junction between SrZrₓSn₁₋ₓO₃ (x = 0.75) and YScₓIn₁₋ₓO₃ (x = 0.5) on a (001) CaZr₀.₇₅Ti₀.₂₅O₃ substrate by an ML model of a dielectric-dependent hybrid with spin–orbit coupling (remark: this method failed a lab check) → band offset VBM(SrZr₀.₇₅Sn₀.₂₅O₃) − VBM(YSc₀.₅In₀.₅O₃) -0.58 eV
crystalline MoV/a-ZrO₂ interface by ML-r²SCAN (remark: a learned potential made the glass; this method failed a lab check) → eWF 3.79 eV
TlPbCuSi₂S₅ (space group P1̄), neutral S vacancy (V_S), S-rich growth conditions by ML-r²SCAN → defect formation energy 2.41 eV
Nb₄SiLa₂ (space group I4/mcm) by ML-r2SCAN+rVV10 → predicted band-gap energy 0.00 eV
KTlBr₂F₂ (space group Pnna) by ML-r2SCAN+rVV10 → modulus of rigidity 9.0 GPa
a-Hf₀.₇Y₀.₃O₁.₁₃N₀.₄₈ in contact with GaN by ML-r2SCAN with hybrid band edges (remark: a learned potential made the glass; this method failed a lab check) → conduction band offset (CBO, Hf₀.₇Y₀.₃O₁.₁₃N₀.₄₈ relative to GaN) 1.16 eV
1L-ZrS₂ on a PtTe electrode by ML-r2SCAN+rVV10 with HSE06 band edges (remark: this method failed a lab check) → barrier height Φ_Bn 0.29 eV
HfWOC₂ (space group P2₁2₁2₁) by ML-r2SCANh → ΔE_f -1.07 eV/atom
C4H7N5O2 (space group P21/c) by ML-r2SCAN+rVV10 → ΔE_f -0.26 eV/atom
CuAlS₂(101)/BiAlO₃(112̄0) by ML-r2SCAN+rVV10 with HSE06 band edges → band offset VBM(CuAlS₂) − VBM(BiAlO₃) 2.17 eV
Na₃Tl₃PdO₈ (space group R3̄m), (101̄7) facet, from the bulk band edges by ML-HSE → ionization energy 6.14 eV
non-crystalline Co₈₅W₁₁Mo₂B₂ by ML-r²SCAN (remark: a learned potential made the glass; the modulus is about 15% above a fully relaxed glass's) → E-modulus 172 GPa